Surrogate-model predictions

We ran ML-estimated hybrid DFT (HSE06) on Cl on O's site next to Ge on Cu's site in Cu2O in Pn-3m and found that its binding energy (positive if they attract) (Cl_O(+1) + Ge_Cu(+1) → Cl_O–Ge_Cu(+2)) is -0.84 eV. We ran estimated hybrid DFT (HSE06) on a complex of an interstitial oxygen atom and an interstitial oxygen atom in Si and found that its binding energy (positive if they attract) (O_i(0) + O_i(0) → O_i–O_i(0)) is 0.64 eV. When a complex of a vacant gallium site and magnesium at the gallium position in GaN is calculated with ML-hybrid DFT (HSE06), the binding energy (positive if they attract) (Mg_Ga(-1) + v_Ga(-1) → Mg_Ga–v_Ga(-2)) is -0.31 eV. When a complex of an interstitial chlorine atom and fluorine at the oxygen position in hexagonal GeO2 is calculated with ML-estimated hybrid DFT (HSE06), the binding energy (positive if they attract) (F_O(+1) + Cl_i(+1) → F_O–Cl_i(+2)) is -0.3 eV. When a complex of tin at the silicon position and beryllium at the silicon position in β-Si3N4 in P6_3/m is calculated with ML-predicted hybrid DFT (HSE06), the binding energy (positive if they attract) (between neutral defects) is 0.45 eV. We ran estimated hybrid DFT (HSE06) on Si on O's site next to interstitial H in wurtzite ZnO in P63mc and found that its binding energy (positive if they attract) (Fermi level at the valence band's top) is -1.1 eV. We ran ML-estimated hybrid DFT (HSE06) on a complex of silicon on the carbon site and gallium at the carbon position in 4H-SiC and found that its binding energy (positive if they attract) (between neutral defects) is 0.36 eV. When Sn on Ge's site next to interstitial Ge in diamond-cubic Ge in Fd-3m is calculated with surrogate hybrid DFT (HSE06), the binding energy (positive if they attract) (Fermi level at the conduction band's bottom) is 0.07 eV.